- a-La<sub>0.6</sub>Ta<sub>0.4</sub>O<sub>1.9</sub>/SiGe: ML-r²SCAN with hybrid band edges (remark: a learned potential made the glass; this method failed a lab check) electron injection barrier 2.07 eV
- a-Nb<sub>0.6</sub>Ti<sub>0.4</sub>O<sub>2.3</sub>/GaN: ML-r²SCAN with hybrid band edges (remark: a learned potential made the glass; this method failed a lab check) electron injection barrier 0.73 eV
- amorphous Ga0.6Hf0.4O1.7 on 4H-SiC: ML-r²SCAN with hybrid band edges (remark: a learned potential made the glass; this method failed a lab check) electron injection barrier -0.08 eV
- a-Sc<sub>0.6</sub>Mg<sub>0.4</sub>O<sub>1.3</sub>/SiGe: ML-r²SCAN with hybrid band edges (remark: a learned potential made the glass; this method failed a lab check) electron injection barrier 2.18 eV
- a-La<sub>2</sub>Sr<sub>2</sub>O<sub>5</sub>/GaN: ML-r²SCAN with hybrid band edges (remark: a learned potential made the glass; this method failed a lab check) electron injection barrier 1.35 eV
- amorphous Sn0.6Al0.4O1.8 on GaN: ML-r²SCAN with hybrid band edges (remark: a learned potential made the glass; this method failed a lab check) electron injection barrier -0.41 eV
- a-Al<sub>2</sub>O<sub>3</sub>/InGaAs<sub>2</sub>: ML-r²SCAN with hybrid band edges, after melting in r²SCAN (remark: this method failed a lab check) electron injection barrier 3.04 eV
- a-Mg<sub>0.6</sub>Lu<sub>0.4</sub>O<sub>1.03</sub>N<sub>0.11</sub>/4H-SiC: ML-r²SCAN with hybrid band edges (remark: a learned potential made the glass; this method failed a lab check) electron injection barrier -0.23 eV